1. CoTiGe [#129]: ML-r²SCAN, quasi-harmonic to first order mean linear thermal expansion at 300 K by r2SCAN 10 10⁻⁶/K
2. wurtzstannite CZTS: ML-r²SCAN+rVV10 predicted band gap 0.4 eV
3. oP10-CrB4(101) on a hexagonal InGaO3(10-12) substrate: ML-r²SCAN+rVV10 with HSE06 band edges (remark: this method failed a lab check) electron barrier -0.2 eV
4. VRuLi2O6 [#14]: ML-HSE predicted band gap 1.6 eV
5. LuBO3 (lutetium borate) [#167]: ML-r²SCAN, quasi-harmonic to first order mean linear thermal expansion at 300 K by r2SCAN 3 10⁻⁶/K
6. rhombohedral boron(11-20) covered by monoclinic yttrium tantalate (010), fit 2: ML-r²SCAN+rVV10 with HSE06 band edges valence offset (film less substrate) -5.0 eV
7. Tl2ZnSc6(10-10) slab [#189]: ML-r²SCAN adsorption energy of H by r2SCAN -1.3 eV
8. amorphous La0.57Si0.3Hf0.09B0.04O1.34N0.237: ML-r²SCAN+rVV10 (remark: a learned potential made the glass) density 5.6 g/cm³
9. vanadium(110) coating on bismite-type bismuth oxide (010): ML-r²SCAN+rVV10 (remark: this method failed a lab check) work of separation 3.4 J/m²
10. Sc2MgO4 [#91], In_Mg defect: an ML model of the study of a defect (r²SCAN, against HSE06's band edges) (remark: further charges may be stable) defect's formation energy in mid-gap, under the growth that favours it -0.5 eV
11. Nd5Co2P [I4/mcm], (001) surface: ML-r²SCAN work function 3.3 eV
12. Cu2Se (copper(I) selenide) [#14], Vac_Se (q = 0) defect, selenium-rich environment: ML-r²SCAN+rVV10 formation energy 2.2 eV
13. cubic lanthanum tristannide (111) on a cubic hafnium oxide (111) substrate: ML-r²SCAN+rVV10 with HSE06 band edges (remark: this method failed a lab check) electron barrier 1.3 eV
14. ZrAg3Te4 [#215], Vac_Ag (q = 0) defect, silver-rich environment: ML-r²SCAN formation energy 0.9 eV
15. Ga3LaLi3As2P4 [#1]: ML-r²SCAN and r²SCAN+rVV10 electronic permittivity 11
16. Cu2TiPa(100) slab [#225]: ML-r²SCAN work function 4.0 eV
17. fcc palladium(100) covered by tetragonal dimolybdenum boride (211), fit 4: ML-r²SCAN+rVV10 (remark: this method failed a lab check) work of separation 4.9 J/m²
18. AlB2-type yttrium disilicide (10-11) on an orthorhombic calcium sulfate (100) substrate: ML-r²SCAN+rVV10 with HSE06 band edges (remark: this method failed a lab check) electron barrier 3.2 eV
19. Ba3Li2Si2 [#57]: ML-HSE predicted band gap 0.4 eV
20. Zn0.4375Mg0.5625Se0.3125Te0.6875/In0.625Al0.375As0.4375Sb0.5625 heterostructure grown on InAs0.1875P0.5Sb0.3125(001): ML-HSE06 + SOC (remark: this method failed a lab check) electron barrier from the first layer into the second -0.6 eV
21. ZnZrAs2O8(100) slab [#119]: ML-r²SCAN ionization energy 8.1 eV
22. MgYCa2O [#123]: ML-r²SCAN formation energy -1.3 eV per atom
23. NbO-type tungsten mononitride(110) slab: ML-r²SCAN surface energy 2.5 J/m²
24. Sn2BeZnAs4 [#82], Vac_Zn defect: ML-r²SCAN+rVV10 with HSE06 band edges (remark: further charges may be stable) transition level above valence band (+1/0) 0.2 eV